Properties predicted by machine learning for real and hypothetical materials.

NaB3 in P4/mbm, Y on Na's site by an ML model of the study of a defect (r2SCAN, against HSE06's band edges) (remark: further charges may be stable) → defect formation energy (DFE) with E$_F$ at the center of the band gap, under defect-favoring growth conditions 3.1 eV
NbAl$_3$/CdS(000-1) interface by ML-r2SCAN with HSE06 band edges (remark: this method failed a lab check) → n-type Schottky barrier 0.1 eV